At the ML-DFT-r2SCAN level, N3 P1 Si2 Zn2 (space group Cmcm) shows an averaged LO-phonon energy ELO of 77.5 meV.